Surrogate-model predictions

At the ML-estimated r2SCAN+rVV10 level, cubic K₂SnCl₆(100) on top of cubic SrSe(100) shows an interface separation energy of 0.23 J/m².

According to ML-estimated r2SCAN+rVV10, Cu3Au-type NbIr₃(110) on top of B1 LiH(100) (remark: this method failed a lab check: work of separation) has an interface separation energy of 2.82 J/m².

According to ML-estimated r2SCAN+rVV10, Ima2 Ca2Ga2O5(010) on Pnma YAlO3(001) has an interface separation energy of 2.88 J/m².

According to ML-estimated r2SCAN+rVV10, L12 ScRh₃(110) on top of tetragonal FePt(100) has an interface separation energy of 5.85 J/m².

According to ML-estimated r2SCAN+rVV10, cubic Cu₃NbSe₄(110) on top of tetragonal TmOI(001) has an interface separation energy of 0.32 J/m².

According to ML-estimated r2SCAN+rVV10, cubic HoTl(100) on top of cubic BaO(100) (remark: this method failed a lab check: work of separation) has an interface separation energy of 1.79 J/m².

At the ML-estimated r2SCAN+rVV10 level, La(001)/LiCl(110) (remark: this method failed a lab check: a work of adhesion's change between two substrates) shows a work of interfacial separation per unit area of 0.46 J/m².

According to ML-estimated r2SCAN+rVV10, hexagonal C(0001) on top of orthorhombic CrB(010) has an interface separation energy of 1.44 J/m².